Estimates for ideal, clean interfaces

Within surrogate r²SCAN+rVV10, Fm-3m Ag(100) on Pm-3m SrHg(110) is found to have a work of separation of 1.67 J/m².
hexagonal CuS(0001) deposited on monoclinic Bi2Ti4O11(201) was studied in surrogate r²SCAN+rVV10 (remark: this method failed a lab check: work of separation), where its work of separation equals 0.64 J/m².
Within surrogate r²SCAN+rVV10, cubic NbIr3(111) deposited on cubic BaMoO3(111) is found to have a work of separation of 4.19 J/m².
hexagonal Cr2AlC(0001) deposited on rhombohedral RbHoSe2(10-14) was studied in surrogate r²SCAN+rVV10 (remark: this method failed a lab check: work of separation), where its work of separation equals 1.59 J/m².
cubic Ra(100) deposited on cubic YPt2(100) was studied in surrogate r²SCAN+rVV10, where its work of separation equals 2.17 J/m².
Within surrogate r²SCAN+rVV10, Sr(001) bonded to YB2(10−11) (aluminium diboride type) (remark: this method has passed no lab check, and failed one on pairs that react) is found to have a work of separation of 1.3 J/m².
Within surrogate r²SCAN+rVV10, hexagonal PtSn(10-11) deposited on rhombohedral Ni3Se2(01-12) is found to have a work of separation of 1.28 J/m².
Within surrogate r²SCAN+rVV10, R-3 Ba2BiSbO6(11-20) on P42/mnm GeO2(110) is found to have a work of separation of 1.12 J/m².
Within surrogate r²SCAN+rVV10, Re(0001) bonded to LaAlO3(10−10) (rhombohedral perovskite type) (remark: this method failed a lab check: a work of adhesion's change between two substrates) is found to have a work of separation of 1.2 J/m².
tetragonal Ba2ZrS4(001) deposited on cubic RbBr(110) was studied in surrogate r²SCAN+rVV10, where its work of separation equals 0.34 J/m².
cubic HfC(100) deposited on cubic ScAuSn(100) was studied in surrogate r²SCAN+rVV10 (remark: this method failed a lab check: work of separation), where its work of separation equals 1.42 J/m².
Within surrogate r²SCAN+rVV10, cubic Cs(110) deposited on orthorhombic AgCuS(100) (remark: this method failed a lab check: work of separation) is found to have a work of separation of 1.15 J/m².
Within surrogate r²SCAN+rVV10, hexagonal Ho(0001) deposited on orthorhombic RuSb2(110) (remark: this method failed a lab check: work of separation) is found to have a work of separation of 2.8 J/m².
Within surrogate r²SCAN+rVV10, orthorhombic ZrSi2(010) deposited on tetragonal InGaP2(100) [zincblende (110)] (remark: this method failed a lab check: work of separation) is found to have a work of separation of 1.98 J/m².
tetragonal CoPt(001) deposited on orthorhombic MoGe2(101) was studied in surrogate r²SCAN+rVV10, where its work of separation equals 3.75 J/m².
Within surrogate r²SCAN+rVV10, hexagonal MoP(0001) deposited on cubic PdGa(110) is found to have a work of separation of 4.01 J/m².